ML estimates for known or invented materials

When CsPt2Se3 (R-3m) is calculated with ML-r2SCAN meta-GGA, the modulus of rigidity is 14.2 GPa.
When ThNbN2 (R-3m) is calculated with ML-r2SCAN meta-GGA, the modulus of rigidity is 115 GPa.
When Sr13Pd2 (P-1) is calculated with ML-r2SCAN meta-GGA, the modulus of rigidity is 7.4 GPa.
When LaSrGa3 (P-6c2) is calculated with ML-r2SCAN meta-GGA, the modulus of rigidity is 34.1 GPa.
When Tb2Re3Si4 (C2/m) is calculated with ML-r2SCAN meta-GGA, the modulus of rigidity is 92 GPa.
When Ni2BeB3 (Cmcm) is calculated with ML-r2SCAN meta-GGA, the modulus of rigidity is 108 GPa.
We ran ML-r2SCAN meta-GGA on CBaZr5 (P4/mmm) and found that its modulus of rigidity is 36.0 GPa.
We ran ML-r2SCAN meta-GGA on RuAu3 (P4/mmm) and found that its modulus of rigidity is 36.1 GPa.
When MnCd2Sc4Ge2 (C2/m) is calculated with ML-r2SCAN meta-GGA, the modulus of rigidity is 37.5 GPa.
We ran ML-r2SCAN meta-GGA on Ba2NbGaO2 (C2/m) and found that its modulus of rigidity is 26.6 GPa.
We ran ML-r2SCAN meta-GGA on La3Co3Si7 (Amm2) and found that its modulus of rigidity is 68 GPa.
We ran ML-r2SCAN+rVV10 on SiGe2As6O12 (P42/m) and found that its modulus of rigidity is 13.3 GPa.
When Ni9MgInSnN3 (R3m) is calculated with ML-r2SCAN meta-GGA, the modulus of rigidity is 68 GPa.
When P2O2(SO4)3 (Pna21) is calculated with ML-r2SCAN+rVV10, the modulus of rigidity is 15.6 GPa.
When CaBi2ZrS6 (P21/m) is calculated with ML-r2SCAN meta-GGA, the modulus of rigidity is 21.8 GPa.
When Ag2AuZnGa (P21/m) is calculated with ML-r2SCAN meta-GGA, the modulus of rigidity is 23.4 GPa.
We ran ML-r2SCAN meta-GGA on SmFeCo (Imma) and found that its modulus of rigidity is 34.6 GPa.
When Be16Si7C15 (R-3) is calculated with ML-r2SCAN+rVV10, the modulus of rigidity is 210 GPa.
When Hf15TiNb3GaRu2 (P-3m1) is calculated with ML-r2SCAN meta-GGA, the modulus of rigidity is 50 GPa.
We ran ML-r2SCAN meta-GGA on YSc8Ta7Ga8 (R3m) and found that its modulus of rigidity is 61 GPa.
When SrAgIn11 (C2/m) is calculated with ML-r2SCAN meta-GGA, the modulus of rigidity is 7.7 GPa.
We ran ML-r2SCAN meta-GGA on Ba4BiAs2 (I-42d) and found that its modulus of rigidity is 12.8 GPa.
We ran ML-r2SCAN meta-GGA on BaCuSi2P3 (P21/m) and found that its modulus of rigidity is 27.5 GPa.
We ran ML-r2SCAN meta-GGA on Pd3Pt3Ag2 (Pmmm) and found that its modulus of rigidity is 55 GPa.